| Formula | Symmetry | System | Method | Remark | Result |
|---|---|---|---|---|---|
| gallium titanium oxide (Ga4TiO8) | No. 12 | interstitial beryllium atom (Be(i)) | an ML model of the study of a defect (r²SCAN, against HSE06's band edges, with one trapped carrier's self-interaction removed) | further charges may be stable | defect's formation energy in mid-gap, under the growth that favours it -1.3 eV |
| Rb3KAs2O5 | Cm | P on K's site, in the growth that favours it most | ML-r²SCAN with HSE06 band edges | further charges may be stable | formation energy with Fermi level in mid gap 3.8 eV |
| Ga3GeCN3 | No. 6 | - | ML-DFT-r2SCAN | - | hole mass 1.0 m_e |
| Ca2Pt4GeSb3 | P-4m2 | - | ML-DFT-r2SCAN | - | estimated band gap 0.0 eV |
| interface of GaAsP (P content 6.25%) with SiSn (Sn content 9.375%), (001) orientation, at the in-plane lattice constant of Si0.75Ge0.25 | - | - | ML-HSE06 + spin-orbit coupling | this method failed a lab check | electron barrier from the first layer into the second -0.4 eV |
| indium(III) antimonide (InSb) | No. 186 | magnesium replacing indium (Mg(In)) | ML-DD-RSH-CAM | further charges may be stable | transition level above valence band (0/-1) 0.0 eV |
| Cs2ReF7 | C2/c | - | ML-DFT-r2SCAN | - | formation energy -2.8 eV per atom |
| calcium sodium tin sulfide (CaNa2SnS4) | No. 121 | - | ML-r²SCAN and r²SCAN+rVV10 | - | electronic permittivity 4.1 |
| barium vanadium oxide (BaV4O8) | No. 12 | - | ML-r²SCAN+U | - | bulk modulus 82 GPa |
| La4HfZr4Sn2Ru3 | No. 156 | - | ML-DFT-r2SCAN | - | plasma frequency 2.5 eV |
| elemental bismuth (Bi) | No. 166 | single gold impurity atom | ML-r²SCAN+rVV10 | - | heat of solution from its element 0.8 eV |
| cadmium gallium selenide (CdGa2Se2) | No. 166 | - | ML-DFT-r2SCAN | - | formation energy -0.5 eV per atom |